# Approximate values from a learned model for materials that may not exist

When a (10-12)-oriented surface of SrAgBi [P63/mmc] is calculated with ML-r²SCAN+rVV10, the work function φ is 3.5 eV.
We ran ML-r²SCAN+rVV10 on amorphous Si39Ca27B21Al13 oxynitride with 28% N (remark: a learned potential made the glass) and found that its density (d) is 2.7 g/cc.
We ran ML-r2SCAN meta-GGA on CrPd4Pt4 [I4/mmm] and found that its formation energy is -0.1 eV/atom.
We ran ML-r²SCAN+rVV10 on CsLiThSe3 [Cmcm] (remark: without LO-TO splitting) and found that its highest Γ-point phonon frequency is 341 1/cm.
We ran ML-r²SCAN with HSE06 band edges on Ag_Zn in ZnTaO3F [P-1] (remark: further charges may be stable) and found that its (+1/0) defect level above the top of the valence band is 1.3 eV.
When F_Se in Cu3PSe3S [Cm] is calculated with ML-r²SCAN+rVV10 with HSE06 band edges (remark: further charges may be stable), the (0/-1) defect level above the top of the valence band is 0.4 eV.
We ran ML-r2SCAN meta-GGA on a-HfNbBOx (Hf:Nb:B = 50:36:14) (remark: a learned potential made the glass) and found that its low-frequency dielectric constant is 18.
We ran an ML model of the study of adsorption in HSE06+D4 (starting from r²SCAN's structures) on a (100)-oriented surface of CdUO4 [Pbcm] and found that its HSE06-D4 adsorption energy of CO is -0.2 eV.
When a (010)-oriented surface of Sc3IrMg3Sn2 [Amm2] is calculated with ML-r2SCAN meta-GGA, the surface energy γ is 1.1 J/m^2.
When amorphous As19Ge11Se59S11 is calculated with ML-r²SCAN+D3 (remark: a learned potential made the glass), the formation energy E_f is -0.1 eV/atom.
We ran ML-r²SCAN with HSE06's shift on a-Ge–Te–Se (18 at.% Ge, 33 at.% Te and 49 at.% Se) (remark: a learned potential made the glass; this method failed a lab check) and found that its predicted optical band gap E_g from the Tauc plot is 1.1 eV.
When V_W migration in W [P6/mmm] (path: the easiest) is calculated with ML-r²SCAN on a learned potential's paths, the diffusion barrier is 2.0 eV.